Estimates for ideal, clean interfaces

estimated r2SCAN+rVV10 predicts that B2 NdZn (110) covered by cubic zirconium dodecaboride (110) has an ideal work of separation (W_sep) of 3.4 J/m2.

estimated r2SCAN+rVV10 predicts that tetragonal CZTSe (100) covered by cubic barium stannate (100) has an ideal work of separation (W_sep) of 0.4 J/m2.

estimated r2SCAN+rVV10 predicts that Fd-3m YNi2(100) on P4/mbm YB4(001) has an ideal work of separation (W_sep) of 4.7 J/m2.

estimated r2SCAN+rVV10 gives cubic rubidium sulfide (111) covered by cubic FeNi3 (111) (remark: this method failed a lab check: work of separation) an ideal work of separation (W_sep) of 0.4 J/m2.

estimated r2SCAN+rVV10 predicts that R-3m HgIn(01-12) on C2/m Pt3Si(11-1) has an ideal work of separation (W_sep) of 2.3 J/m2.

estimated r2SCAN+rVV10 predicts that orthorhombic LaOS (110) covered by low-temperature chromium triiodide (0001) has an ideal work of separation (W_sep) of 0.4 J/m2.

estimated r2SCAN+rVV10 gives hexagonal zinc (0001) covered by cubic NiMnSb (100) an ideal work of separation (W_sep) of 2.3 J/m2.

estimated r2SCAN+rVV10 predicts that cubic Laves phase MgCu2 (100) covered by CsCl-type TbMg (100) has an ideal work of separation (W_sep) of 2.5 J/m2.